A fitted model's guesses for known or invented materials (not calculations):

Formula, Symmetry, Functional, Average electron effective mass [m_0]
CsMg4(PO4)3, Pnnm, ML-DFT-r2SCAN, 0.49